AgMnAsO4 (space group #74) was studied in ML-r2SCAN meta-GGA, where its DOS effective mass m_d* of the conduction band equals 0.4 m₀. Within ML-r2SCAN meta-GGA, Ga4ZnY4 (space group #139) (remark: probably metallic, and in good metals electrons carry most of the heat) is found to have a theoretical minimum κ_L of 0.70 W/m-K. Within ML-r²SCAN, against HSE06's band edges, interstitial H in Y2Si2O7 (space group P21/c) is found to have a depth of the deepest CTL from the closest band edge of 2.5 eV. Ni3Nb2B6 (space group #65) was studied in ML-r2SCAN meta-GGA, where its optical reflectivity R at 650 nm equals 55 %.